Machine-learned estimates follow: all values approximate what the named method would give, and none is a calculation or measurement. Some random noise has been added.

For Hf substituting for B adjacent to the Nb interstitial in zinc-blende BAs, the Eb (neutral pair from neutral constituents, energy cost of separating the pair) expected from estimated DFT-HSE06 is 2.1 eV.
[estimated DFT-HSE06] The binding energy (positive if they attract) (between neutral defects) for a Fe–W defect pair ($\mathrm{Fe_{B}}$–$\mathrm{W_{i}}$) in h-BN (P6$_{3}$/mmc) is 1.9 eV.
The short answer is that the estimated DFT-HSE06 pair dissociation energy (energy needed to split the neutral pair into isolated neutral defects) for substitutional Al on the W site in the first coordination shell of Si occupying one S site in single-layer tungsten disulfide is 1.2 eV.
Question: For interstitial F in the interfacial region of Al$_2$Hf$_2$O$_7$/silicon(001) (remark: an idealized interface; a learned potential made the glass), what is the solute segregation energy (energy with the dopant at its preferred interface site less that with it in the semiconductor) in estimated DFT-r2SCAN? Answer: about -1.94 eV.
[estimated DFT-HSE06] The complex binding energy (sum of the two neutral formation energies minus that of the neutral pair) for a single S vacancy and the Zr_W substitutional defect side by side in single-layer tungsten disulfide is 1.0 eV.
With the estimated DFT-r2SCAN functional, the interface segregation energy (referenced to the dopant inside the semiconductor, negative if the best interface site attracts it) for one Ni atom in an interstitial position at an interface site in the chromium/silicon(001) stack (remark: an idealized interface) works out to -2.13 eV.
What does estimated DFT-r2SCAN give for the interface segregation energy (referenced to the dopant inside the semiconductor, negative if the best interface site attracts it) of an interface between platinum monogermanide (MnP type) and silicon(111) containing an interstitial Cu atom (remark: an idealized interface)? -1.2 eV.
System: an interface between magnesium (hcp) and SiGe(110) containing the Te_Si substitutional defect (remark: an idealized interface); functional: estimated DFT-r2SCAN; interfacial segregation energy (energy at the preferred interface site, taking the semiconductor interior as zero): about -1.8 eV.
For interstitial Li next to interstitial Ti in ZrSiO4 (I41/amd), the Eb for neutral pair from neutral constituents (isolated defects minus complex) at the estimated DFT-HSE06 level of theory is 0.05 eV.
Density functional theory with estimated DFT-r2SCAN puts the relaxed work of separation (cost per unit area of detaching the film, with the impurity on the more favourable face) for the interface between CuPd(110) and lead fluoride (111) (fluorite structure) containing 9.2 atoms of B per square nanometre (remark: not checked against measurements) at 0.3 J/m^2.
The segregation energy per dopant atom for a single Au interstitial placed at the lutetium (hcp)-on-SiGe(110) interface (remark: an idealized interface), according to estimated DFT-r2SCAN, is about -3.1 eV.
For substitutional P at the gallium (α-gallium)/silicon(111) interface (remark: an idealized interface), the interface segregation energy (lowest-energy interface site minus semiconductor bulk site) expected from estimated DFT-r2SCAN is -0.8 eV.
Going by estimated DFT-r2SCAN, the interface segregation energy (lowest-energy interface site minus semiconductor bulk site) for a substitutional Se atom at the boundary between silicon(001) and a film of Ga$_{0.9}$Al$_{0.1}$O$_{1.5}$ (remark: an idealized interface; a learned potential made the glass) should be -1.2 eV.
